Values estimated by a neural network for possibly hypothetical materials:

Q: What does ML-r2SCAN with HSE06's shift give for amorphous Ga35Te65 (remark: a learned potential made the glass; this method failed a lab check)?
A: The predicted Tauc optical gap is 0.88 eV.

Task: estimate the ML-r2SCAN with HSE06's shift result for amorphous Sb36Ge35Te29 (remark: a learned potential made the glass; this method failed a lab check).
Answer: predicted Tauc optical gap 0.27 eV